1. Sb$_{2}$Co$_{3}$ (#12): ML-r2SCAN+rVV10 Young's modulus 155 GPa
2. ZnSiP$_{2}$ (#115): ML-r²SCAN largest longitudinal d 0.7 pC/N
3. CrTc$_{9}$As$_{19}$Se (#6): ML-r2SCAN+rVV10 largest atomic moment 2.59 μB
4. HfMnGe (#189), neutral Hf monovacancy (V$_\text{Hf}$), hafnium chemical potential at its upper limit: ML-r²SCAN unrelaxed formation energy 3.64 eV
5. Sr$_{9}$Y$_{3}$SiB$_{6}$ (#115): ML-r²SCAN width of hyperbolic range 0.000 eV
6. TiVMoRh (#216): ML-r²SCAN states at Fermi level 0.352 per eV per atom
7. NiBe$_{4}$VS$_{8}$ (#160): ML-r²SCAN vibrational free energy (100 K) 59.6 meV/atom
8. Cu$_{2}$In$_{3}$Al (#160): ML-r²SCAN Poisson ratio 0.309
9. I41md NbP(101) on R-3c AlF3(01-12): ML-r2SCAN+rVV10 shortest distance across 2.16 Å
10. Ca$_{3}$Zn$_{2}$Al$_{9}$ (#25): ML-r²SCAN density 2.97 g/cm³
11. LaFeZn$_{4}$Si$_{2}$ (#123): ML-r²SCAN mean sound speed 3.25 km/s
12. Ho(IrO3)Cl (Pnma): ML-r²SCAN zero point energy 59.2 meV/atom